Estimates for ideal, clean interfaces

crystal, theory, remark, work of separation [J/m²]
Pm-3m YPd3(110) on P63/mmc InGaO3(11-20), estimated r²SCAN+rVV10, this method failed a lab check: work of separation, 2.55
tetragonal NbP(103)/rhombohedral KNdS2(10-11), estimated r²SCAN+rVV10, this method failed a lab check: work of separation, 0.52
hexagonal AlN(11-20)/cubic TlCl(110), estimated r²SCAN+rVV10, -, 0.64
hexagonal NbN(10-10)/orthorhombic Pd7Se4(010), estimated r²SCAN+rVV10, -, 1.4
tetragonal Zr3Si(110)/tetragonal SnO(001), estimated r²SCAN+rVV10, this method failed a lab check: work of separation, 2.14
cubic Cr(100)/trigonal La2O3(01-11), estimated r²SCAN+rVV10, this method failed a lab check: work of separation, 1.19
Sc2O3(110) (bixbyite structure) covered by Ca(001), estimated r²SCAN+rVV10, this method failed a lab check: a work of adhesion's change between two substrates, 1.2
hexagonal ZrB2(10-11)/hexagonal Li3As(0001), estimated r²SCAN+rVV10, this method failed a lab check: work of separation, 1.42
tetragonal YSi2(103)/orthorhombic SiS2(110), estimated r²SCAN+rVV10, this method failed a lab check: work of separation, 0.25
tetragonal TiAl(101)/cubic LaRu2(110), estimated r²SCAN+rVV10, -, 3.73
cubic Cr(110)/tetragonal Ba2ZrS4(001), estimated r²SCAN+rVV10, this method failed a lab check: work of separation, 1.42
cubic ErMg(110)/cubic VN(100), estimated r²SCAN+rVV10, -, 2.51